Bi2Se3 monolayer supported on Cu (100) was studied in ML-r2SCAN+rVV10, where its unrelaxed interfacial cleavage energy equals 1.5 J m-2.

F-43m AlP(111)A on I41/amd HfSiO4(100) was studied in ML-r2SCAN+rVV10 with HSE06 band edges, where its valence band offset (AlP relative to HfSiO4) equals 4.0 eV.

Within ML-r2SCAN+U, Ca3AcZr4O12 in Pm is found to have a formation energy of -3.6 eV per atom.

HgGa2SiSb4 in Cc, no. 9 was studied in ML-r2SCAN+rVV10, where its mean κ_lat at 300 K with no phonon–isotope scattering (r2SCAN phonon BTE) equals 4 W/(m·K).

V(Na) in NaErSe2 in R-3m, no. 166 was studied in ML-r2SCAN with HSE06 band edges (remark: further charges may be stable; 4f levels left out), where its ε(0/−) − Ev equals 0.1 eV.

Within ML-r2SCAN+rVV10 with HSE06 band edges, MoSSe monolayer (S side down) supported on RhTe2 (remark: this method failed a lab check) is found to have an electron Schottky barrier of 0.6 eV.

Sc3RhIn3Ge2 in P-62m, no. 189 was studied in ML-r²SCAN, where its predicted band gap equals 0.0 eV.

WSSe monolayer (S side down) supported on Zn (0001) was studied in ML-r2SCAN+rVV10, where its unrelaxed interfacial cleavage energy equals 0.4 J m-2.